Machine-learning estimates, not calculations

{"formula": "cubic SrHg(110) grown on fluorite-type PrH₂(110)", "xc": "ML-r2SCAN+rVV10", "ideal work of separation (W_sep) [J/m²]": 1.31}
{"formula": "trigonal TiSe₂(0001) grown on α-Mg₃Sb₂(0001)", "xc": "ML-r2SCAN+rVV10", "remark": "this method failed a lab check: work of separation", "ideal work of separation (W_sep) [J/m²]": 0.74}
{"formula": "cubic BaO(100) grown on α-Mg₃Sb₂(0001)", "xc": "ML-r2SCAN+rVV10", "ideal work of separation (W_sep) [J/m²]": 1.16}
{"formula": "CsCl-type PrCd(111) grown on orthorhombic FeAl₃Si₂(110)", "xc": "ML-r2SCAN+rVV10", "ideal work of separation (W_sep) [J/m²]": 2.41}
{"formula": "hexagonal LaGa₂(10-11) grown on tetragonal CdSnAs₂(110)", "xc": "ML-r2SCAN+rVV10", "remark": "this method failed a lab check: work of separation", "ideal work of separation (W_sep) [J/m²]": 1.41}
{"formula": "α-Nd₂S₃(101) grown on hexagonal PrBr₃(10-10)", "xc": "ML-r2SCAN+rVV10", "ideal work of separation (W_sep) [J/m²]": 0.31}
{"formula": "rhombohedral ZnSnO₃(11-20) grown on orthorhombic Na₂PtO₂(001)", "xc": "ML-r2SCAN+rVV10", "ideal work of separation (W_sep) [J/m²]": 1.49}
{"formula": "CsCl-type NdHg(111) grown on monoclinic TaSb₂(001)", "xc": "ML-r2SCAN+rVV10", "ideal work of separation (W_sep) [J/m²]": 2.52}
{"formula": "stannite Ag₂ZnSnS₄(001) grown on orthorhombic Bi₂TeO₅(100)", "xc": "ML-r2SCAN+rVV10", "ideal work of separation (W_sep) [J/m²]": 0.42}
{"formula": "P6/mmm NbB2(0001) on P3121 IrGe4(0001)", "xc": "ML-r2SCAN+rVV10", "ideal work of separation (W_sep) [J/m²]": 4.17}
{"formula": "monoclinic Ta₆S(001) grown on 1T-PtTe₂(0001)", "xc": "ML-r2SCAN+rVV10", "ideal work of separation (W_sep) [J/m²]": 2.55}
{"formula": "hexagonal AuSn(10-11) grown on cubic ScPt₃(110)", "xc": "ML-r2SCAN+rVV10", "ideal work of separation (W_sep) [J/m²]": 3.14}